Values estimated by a neural network for materials that may not exist:

non-crystalline Ta0.68Ti0.32O2.34 was studied in ML-r2SCAN+rVV10 (remark: a learned potential made the glass), where its Young modulus equals 97 GPa.

non-crystalline silicon-hydrogen (74 at.% Si and 26 at.% H, 2.495 g/cc) was studied in ML-r2SCAN+rVV10 (remark: a learned potential made the glass), where its Young modulus equals 120 GPa.

non-crystalline Nb0.23B0.77 was studied in ML-DFT (r2SCAN) (remark: a learned potential made the glass; the modulus is about 15% above a fully relaxed glass's), where its Young modulus equals 268 GPa.

Within ML-r2SCAN+rVV10, non-crystalline zirconium aluminum tantalum oxynitride (Al/(Zr+Al+Ta) = 0.24, Ta/(Zr+Al+Ta) = 0.11, N/(N+O) = 0.5) (remark: a learned potential made the glass) is found to have a Young modulus of 153 GPa.

Within ML-DFT (r2SCAN), a-Ta0.48W0.18Ni0.15Si0.19 (remark: a learned potential made the glass; the modulus is about 15% above a fully relaxed glass's) is found to have a Young modulus of 190 GPa.

Within ML-r2SCAN+rVV10, non-crystalline Sn0.06Ge0.94 (remark: a learned potential made the glass) is found to have a Young modulus of 76 GPa.

non-crystalline Ga0.49Ti0.31Zn0.2O1.55 was studied in ML-r2SCAN+rVV10 (remark: a learned potential made the glass), where its Young modulus equals 105 GPa.

Within ML-r2SCAN+rVV10, amorphous Ba77Zn23 oxide (remark: a learned potential made the glass) is found to have a Young modulus of 41.4 GPa.

non-crystalline silicon-boron-nitrogen-hydrogen (33 at.% Si, 19 at.% B, 34 at.% N and 14 at.% H, 1.827 g/cc) was studied in ML-r2SCAN+rVV10 (remark: a learned potential made the glass), where its Young modulus equals 77 GPa.

amorphous Y62Ba26Ti12 oxide was studied in ML-r2SCAN+rVV10 (remark: a learned potential made the glass), where its Young modulus equals 79 GPa.

Within ML-r2SCAN+rVV10, amorphous Fe74Sr26 oxide (remark: a learned potential made the glass) is found to have a Young modulus of 75 GPa.

Within ML-r2SCAN+rVV10, non-crystalline Ti0.57Al0.27Zr0.16O1.86 (remark: a learned potential made the glass) is found to have a Young modulus of 136 GPa.

non-crystalline boron aluminum oxynitride (Al/(B+Al) = 0.21, N/(N+O) = 0.48) was studied in ML-r2SCAN+rVV10 (remark: a learned potential made the glass), where its Young modulus equals 99 GPa.

amorphous Ni76Y19Si5 was studied in ML-DFT (r2SCAN) (remark: a learned potential made the glass; the modulus is about 15% above a fully relaxed glass's), where its Young modulus equals 95 GPa.

non-crystalline Al0.55Si0.4Zr0.05O1.72 was studied in ML-r2SCAN+rVV10 (remark: a learned potential made the glass), where its Young modulus equals 105 GPa.

non-crystalline tantalum potassium oxynitride (K/(Ta+K) = 0.32, N/(N+O) = 0.39) was studied in ML-r2SCAN+rVV10 (remark: a learned potential made the glass), where its Young modulus equals 79 GPa.

Within ML-DFT (r2SCAN), a-Co0.72Ga0.08B0.1C0.1 (remark: a learned potential made the glass; the modulus is about 15% above a fully relaxed glass's) is found to have a Young modulus of 161 GPa.

non-crystalline Sn0.86Ca0.07Zn0.07O1.86 was studied in ML-r2SCAN+rVV10 (remark: a learned potential made the glass), where its Young modulus equals 122 GPa.

non-crystalline W0.03C0.97 (2.781 g/cc) was studied in ML-r2SCAN+rVV10 (remark: a learned potential made the glass), where its Young modulus equals 508 GPa.

non-crystalline In0.05Sb0.07Te0.88 was studied in ML-r2SCAN+rVV10 (remark: a learned potential made the glass), where its Young modulus equals 20.2 GPa.

non-crystalline Sb0.03Se0.81S0.16 was studied in ML-r2SCAN+rVV10 (remark: a learned potential made the glass), where its Young modulus equals 11.4 GPa.

Within ML-r2SCAN+rVV10, non-crystalline silicon boron oxynitride (B/(Si+B) = 0.38, N/(N+O) = 0.35) (remark: a learned potential made the glass) is found to have a Young modulus of 93 GPa.

non-crystalline Te0.82Hf0.18Ox was studied in ML-r2SCAN+rVV10 (remark: a learned potential made the glass), where its Young modulus equals 52.4 GPa.

Within ML-r2SCAN+rVV10, non-crystalline Sn0.87Hf0.13Ox (remark: a learned potential made the glass) is found to have a Young modulus of 131 GPa.

non-crystalline Co0.57Si0.31B0.12 was studied in ML-DFT (r2SCAN) (remark: a learned potential made the glass; the modulus is about 15% above a fully relaxed glass's), where its Young modulus equals 194 GPa.

non-crystalline Y0.69Ti0.31O1.66 was studied in ML-r2SCAN+rVV10 (remark: a learned potential made the glass), where its Young modulus equals 117 GPa.

Within ML-r2SCAN+rVV10, non-crystalline silicon-boron-carbon-hydrogen (9 at.% Si, 9 at.% B, 66 at.% C and 16 at.% H, 2.623 g/cc) (remark: a learned potential made the glass) is found to have a Young modulus of 324 GPa.

non-crystalline silicon-hydrogen (48 at.% Si and 52 at.% H, 1.526 g/cc) was studied in ML-r2SCAN+rVV10 (remark: a learned potential made the glass), where its Young modulus equals 30.3 GPa.

amorphous Bi62Sc38 oxide was studied in ML-r2SCAN+rVV10 (remark: a learned potential made the glass), where its Young modulus equals 63 GPa.

Within ML-r2SCAN+rVV10, amorphous Ga72Zr15Sn13 oxide (remark: a learned potential made the glass) is found to have a Young modulus of 124 GPa.

amorphous Si33Zr30Fe19Ti18 oxide was studied in ML-r2SCAN+rVV10 (remark: a learned potential made the glass), where its Young modulus equals 92 GPa.

amorphous Ge14In19Se67 was studied in ML-r2SCAN+rVV10 (remark: a learned potential made the glass), where its Young modulus equals 22.7 GPa.